Approximate values from a learned model:

monolayer HfSe2 on TiN(110) was studied in ML-r2SCAN+rVV10 with HSE06 band edges (remark: this method failed a lab check), where its Schottky barrier Φ_n equals 0.14 eV.
Within ML-r2SCAN+rVV10 with HSE06 band edges, monolayer PtSe2 on TiC(100) (remark: this method failed a lab check) is found to have a Schottky barrier Φ_n of 0.65 eV.
Within ML-r2SCAN+rVV10 with HSE06 band edges, an Au(110) contact to WSSe monolayer (Se side down) (remark: this method failed a lab check) is found to have a Schottky barrier Φ_n of 0.90 eV.
Within ML-r2SCAN+rVV10 with HSE06 band edges, a Zr(0001) contact to α-In₂Se₃ monolayer (tetrahedral In down) (remark: this method failed a lab check) is found to have a Schottky barrier Φ_n of 0.56 eV.